TiVY (No. 70) by ML-r2SCAN meta-GGA => C66 30.5 GPa
C13H12N4O2 (No. 11) by ML-r2SCAN+rVV10 => C66 6.8 GPa
BaAu2Ga5 (Immm) by ML-r2SCAN meta-GGA => C66 34.1 GPa
Li16H20PtN14S2 (No. 2) by ML-r2SCAN+rVV10 => C66 16.4 GPa
Ca2Au3SnGa4 (No. 115) by ML-r2SCAN meta-GGA => C66 23.1 GPa
TiSeO3 (No. 11) by ML-r2SCAN+rVV10 => C66 36.8 GPa
Na2MnGeTe4 (No. 121) by ML-r2SCAN+rVV10 => C66 9.7 GPa
Sc3PS2 (No. 40) by ML-r2SCAN meta-GGA => C66 65.9 GPa
SrNd2NiO5 (No. 71) by ML-r2SCAN+U => C66 37.2 GPa
Sc4TiN4 (I4/m) by ML-r2SCAN meta-GGA => C66 131.7 GPa
K2LuGaO5 (No. 5) by ML-r2SCAN+U+rVV10 => C66 34.1 GPa
C14H16NiN2O6 (No. 14) by ML-r2SCAN+rVV10 => C66 9.8 GPa